Crystal	Space group	System	Theory	Lattice thermal conductivity [W/(m K)]
SrNp2O6	Pnma	at 300 K	ML-DFT-r2SCAN	3.3
K2CdSiS4	C2	at 300 K	ML-r²SCAN+rVV10	0.7
Sr4Al6O12Se	I-43m	temp. 300 K	ML-DFT-r2SCAN	1.7
Y3Sc3Ga2O12	P-1	at 300 K	ML-DFT-r2SCAN	6
NiMn(SeO4)2	P42/nmc	temp. 300 K	ML-r²SCAN+U	2.6
AgWTaO6	C2	temp. 300 K	ML-DFT-r2SCAN	2.0
ZnGa3Ag3Te2Se5	P-1	temp. 300 K	ML-r²SCAN+rVV10	0.6
PtV2O7	P21/c	at 300 K	ML-DFT-r2SCAN	5